Surrogate-model predictions

Within ML-predicted r²SCAN+rVV10, monoclinic NbSb2(001) on an orthorhombic TiSi(110) substrate is found to have a work of separation of 2.95 J/m².
Within ML-predicted r²SCAN+rVV10, Al(111) on Ti2N(110) (anti-rutile structure) (remark: this method has passed no lab check, and failed one on pairs that react) is found to have a work of separation of 3.05 J/m².
Within ML-predicted r²SCAN+rVV10, hexagonal ZrB2(10-11) on a tetragonal TaP(001) substrate is found to have a work of separation of 4.4 J/m².
Within ML-predicted r²SCAN+rVV10, CsCl-type ThTe(110) on a B2 ErMg(111) substrate is found to have a work of separation of 1.77 J/m².
Within ML-predicted r²SCAN+rVV10, tetragonal CuMnAs(001) on a fcc Pt(111) substrate is found to have a work of separation of 4.29 J/m².
Within ML-predicted r²SCAN+rVV10, tetragonal TiAlN2(110) [rock salt (100)] on a cubic Ir3Ge7(110) substrate is found to have a work of separation of 1.6 J/m².
Within ML-predicted r²SCAN+rVV10, orthorhombic Pt2Ge3(100) on an orthorhombic Ta5B6(010) substrate is found to have a work of separation of 4.01 J/m².
β-W(111) on a trigonal TiSe2(0001) substrate was studied in ML-predicted r²SCAN+rVV10, where its work of separation equals 2.57 J/m².
Within ML-predicted r²SCAN+rVV10, monoclinic Pt5Se4(001) on a cubic AgSbF6(110) substrate (remark: this method failed a lab check: work of separation) is found to have a work of separation of 0.35 J/m².
Within ML-predicted r²SCAN+rVV10, tetragonal Sn(110) on a C40 TaGe2(10-11) substrate is found to have a work of separation of 1.83 J/m².
monoclinic MoO2(010) on a monoclinic Bi2O3(010) substrate was studied in ML-predicted r²SCAN+rVV10 (remark: this method failed a lab check: work of separation), where its work of separation equals 0.46 J/m².
L10 NbIr(100) on a hexagonal Hf5Ge3(10-11) substrate was studied in ML-predicted r²SCAN+rVV10, where its work of separation equals 4.87 J/m².
Within ML-predicted r²SCAN+rVV10, I4/mmm Mn3Ga(001) on Pnma SrRuO3(010) is found to have a work of separation of 4.87 J/m².
cubic SrF2(111) on a tetragonal TlInSe2(100) substrate was studied in ML-predicted r²SCAN+rVV10, where its work of separation equals 0.25 J/m².
Within ML-predicted r²SCAN+rVV10, cubic SiC2N4(100) on a scheelite-type HfGeO4(001) substrate is found to have a work of separation of 1.19 J/m².
Within ML-predicted r²SCAN+rVV10, fcc Ac(111) on a rhombohedral RbDyS2(0001) substrate (remark: this method failed a lab check: work of separation) is found to have a work of separation of 0.15 J/m².
Within ML-predicted r²SCAN+rVV10, L12 CuAu3(111) on an orthorhombic Pd2B(101) substrate is found to have a work of separation of 2.72 J/m².
Within ML-predicted r²SCAN+rVV10, tetragonal BaCu2O2(100) on a rhombohedral La4Ti3O12(0001) substrate is found to have a work of separation of 1.33 J/m².
Within ML-predicted r²SCAN+rVV10, Ccce AuSn4(010) on Pm-3m ErMg(111) is found to have a work of separation of 2.66 J/m².
cubic LaNi2(110) on a face-centered cubic Ni(100) substrate was studied in ML-predicted r²SCAN+rVV10, where its work of separation equals 3.9 J/m².
Within ML-predicted r²SCAN+rVV10, hexagonal YB2(11-20) on a CsCl-type NdZn(110) substrate is found to have a work of separation of 2.29 J/m².
rhombohedral BaGeF6(01-12) on a rhombohedral KDyS2(10-14) substrate was studied in ML-predicted r²SCAN+rVV10, where its work of separation equals 0.57 J/m².
Within ML-predicted r²SCAN+rVV10, orthorhombic ZrSi(111) on a tetragonal Fe2B(101) substrate is found to have a work of separation of 3.3 J/m².
Within ML-predicted r²SCAN+rVV10, Ag(001) on TaB(101) (CrB structure) (remark: this method has passed no lab check, and failed one on pairs that react) is found to have a work of separation of 2.33 J/m².
tetragonal Ta3B2(110) on a hcp Tl(10-11) substrate was studied in ML-predicted r²SCAN+rVV10, where its work of separation equals 2.18 J/m².
cubic V3Si(110) on a cubic InSb(110) substrate was studied in ML-predicted r²SCAN+rVV10 (remark: this method failed a lab check: work of separation), where its work of separation equals 2.94 J/m².
Within ML-predicted r²SCAN+rVV10, hexagonal V2AlC(10-10) on a hexagonal Hf2S(0001) substrate is found to have a work of separation of 2.91 J/m².
Within ML-predicted r²SCAN+rVV10, Fd-3m LiZn(100) on Pnma NiSi(111) is found to have a work of separation of 2.63 J/m².
Within ML-predicted r²SCAN+rVV10, F-43m BeS(110) on P-3m1 Nd2O3(0001) is found to have a work of separation of 1.15 J/m².
Within ML-predicted r²SCAN+rVV10, perovskite YScO3(001) on a cubic BP(110) substrate is found to have a work of separation of 2.08 J/m².
hexagonal NdGa2(0001) on a cubic YH2(111) substrate was studied in ML-predicted r²SCAN+rVV10, where its work of separation equals 1.61 J/m².
cubic Rb2S(110) on a cubic BaF2(110) substrate was studied in ML-predicted r²SCAN+rVV10, where its work of separation equals 0.43 J/m².